Values estimated by a neural network.

With ML-r2SCAN+rVV10 with HSE06 band edges, we obtain for hexagonal CuAlO2(10-10) grown on cubic CdSe(100) a valence band offset ΔE_v (positive if lower in the substrate) of -0.72 eV.

With ML-r2SCAN+rVV10 with HSE06 band edges, we obtain for spinel MgSc2S4(100) grown on tetragonal Ca4Sb2O(001), coincidence cell 2 a valence band offset ΔE_v (positive if lower in the substrate) of -2.42 eV.

Calculations on β-PbF2(110) grown on tetragonal SrO2(001), coincidence cell 2 with ML-r2SCAN+rVV10 with HSE06 band edges yield a valence band offset ΔE_v (positive if lower in the substrate) of -1.21 eV.

With ML-r2SCAN+rVV10 with HSE06 band edges, we obtain for tetragonal WO3(001) grown on tetragonal SnO2(100), coincidence cell 3 a valence band offset ΔE_v (positive if lower in the substrate) of 0.04 eV.

With ML-r2SCAN+rVV10 with HSE06 band edges, we obtain for tetragonal CaMoO4(112) grown on cubic Cu3NbS4(110) a valence band offset ΔE_v (positive if lower in the substrate) of -3.10 eV.

With ML-r2SCAN+rVV10 with HSE06 band edges, we obtain for monoclinic BiO2(111) grown on hexagonal MoSe2(0001) a valence band offset ΔE_v (positive if lower in the substrate) of -1.87 eV.

Calculations on cubic SiC2N4(100) grown on rhombohedral MgB9N(0001) with ML-r2SCAN+rVV10 with HSE06 band edges yield a valence band offset ΔE_v (positive if lower in the substrate) of -1.83 eV.

With ML-r2SCAN+rVV10 with HSE06 band edges, we obtain for half-Heusler YPtSb(100) grown on cubic SiGe(110) a valence band offset ΔE_v (positive if lower in the substrate) of 0.37 eV.

Calculations on trigonal SrZn2P2(10-11) grown on tetragonal CuGaSe2(101) with ML-r2SCAN+rVV10 with HSE06 band edges yield a valence band offset ΔE_v (positive if lower in the substrate) of 0.80 eV.

Calculations on β-NaN3(01-12) grown on antifluorite K2S(110), coincidence cell 3 with ML-r2SCAN+rVV10 with HSE06 band edges yield a valence band offset ΔE_v (positive if lower in the substrate) of -1.27 eV.

Calculations on cubic Rb2S(111) grown on cubic Ge(110), coincidence cell 3 with ML-r2SCAN+rVV10 with HSE06 band edges yield a valence band offset ΔE_v (positive if lower in the substrate) of -0.61 eV.

With ML-r2SCAN+rVV10 with HSE06 band edges, we obtain for I-42m Cu2ZnGeSe4(001) on P63/mmc BaAgP(0001) a valence band offset ΔE_v (positive if lower in the substrate) of -0.95 eV.

Calculations on hexagonal KSnAs(10-10) grown on trigonal BaSb2O6(11-20) with ML-r2SCAN+rVV10 with HSE06 band edges yield a valence band offset ΔE_v (positive if lower in the substrate) of 4.22 eV.

With ML-r2SCAN+rVV10 with HSE06 band edges, we obtain for rhombohedral GeTe(11-20) grown on tetragonal CuAlSe2(110) a valence band offset ΔE_v (positive if lower in the substrate) of 0.84 eV.

Calculations on tetragonal ScVO4(100) grown on rhombohedral MoS2(0001) with ML-r2SCAN+rVV10 with HSE06 band edges yield a valence band offset ΔE_v (positive if lower in the substrate) of -3.02 eV.

Calculations on orthorhombic Ca3GeO(110) grown on tetragonal HgCdTe2(001) [zincblende (100)] with ML-r2SCAN+rVV10 with HSE06 band edges yield a valence band offset ΔE_v (positive if lower in the substrate) of 1.12 eV.